Approximate values from a learned model for real and hypothetical materials:

We ran ML-r2SCAN+rVV10 on C2/m NbTe2(20-1) on Fm-3m ThP(100) (remark: this method failed a lab check) and found that its separation work is 1.12 J/m2.
When the Pt₃Ge (112) [I4/mcm]/Zr₅Al₃C (0001) [P6₃/mcm] interface, coincidence cell 3 is calculated with ML-r2SCAN+rVV10 (remark: this method failed a lab check), the separation work is 4.93 J/m2.
When Pm-3m SrTl(110) on Immm RbO(011), fit 2 is calculated with ML-r2SCAN+rVV10 (remark: this method failed a lab check), the separation work is 0.39 J/m2.
When the Au (100) [Fm3̄m]/CuSe₂ (010) [Pnnm] interface is calculated with ML-r2SCAN+rVV10 (remark: this method failed a lab check), the separation work is 1.14 J/m2.
We ran ML-r2SCAN+rVV10 on the RbCl (100) [Fm3̄m]/ZrO₂ (110) [Pca2₁] interface, coincidence cell 3 (remark: this method failed a lab check) and found that its separation work is 0.62 J/m2.
We ran ML-r2SCAN+rVV10 on the VN (100) [Fm3̄m]/SrAgP (0001) [P6₃/mmc] interface (remark: this method failed a lab check) and found that its separation work is 0.81 J/m2.
When the TaNi₃ (010) [Pmmn]/AlInN₂ (100) [Pmc2₁] [wurtzite (11-20)] interface is calculated with ML-r2SCAN+rVV10 (remark: this method failed a lab check), the separation work is 3.30 J/m2.
When Fm-3m Al(110) on Fd-3m YRh2(110) is calculated with ML-r2SCAN+rVV10 (remark: this method failed a lab check), the separation work is 4.24 J/m2.
We ran ML-r2SCAN+rVV10 on Immm K2PtS2(011) on P-4m2 AlInP2(100) [zincblende (110)] (remark: this method failed a lab check) and found that its separation work is 0.36 J/m2.
We ran ML-r2SCAN+rVV10 on the Ba₂Nb₅O₉ (001) [P4/mmm]/MgO (100) [Fm3̄m] interface (remark: this method failed a lab check) and found that its separation work is 1.89 J/m2.
We ran ML-r2SCAN+rVV10 on the V₃Si (110) [Pm3̄n]/LiZnP (110) [F4̄3m] interface, coincidence cell 2 (remark: this method failed a lab check) and found that its separation work is 3.06 J/m2.
When the Pd (100) [Fm3̄m]/MgH₂ (101) [P4₂/mnm] interface, coincidence cell 3 is calculated with ML-r2SCAN+rVV10 (remark: this method failed a lab check), the separation work is 2.42 J/m2.
We ran ML-r2SCAN+rVV10 on the Ba₂PbO₄ (110) [I4/mmm]/PtO₂ (110) [Pnnm] interface, coincidence cell 2 (remark: this method failed a lab check) and found that its separation work is 1.90 J/m2.
When the TiIr₃ (100) [Pm3̄m]/Ba₂TiO₄ (001) [P2₁/c] interface is calculated with ML-r2SCAN+rVV10 (remark: this method failed a lab check), the separation work is 1.33 J/m2.
We ran ML-r2SCAN+rVV10 on the AgScO₂ (112̄0) [R3̄m]/MoTe₂ (0001) [P6₃/mmc] interface (remark: this method failed a lab check) and found that its separation work is 0.48 J/m2.
When the B (112̄0) [R3̄m]/CaCN₂ (011̄2) [R3̄m] interface is calculated with ML-r2SCAN+rVV10 (remark: this method failed a lab check), the separation work is 1.51 J/m2.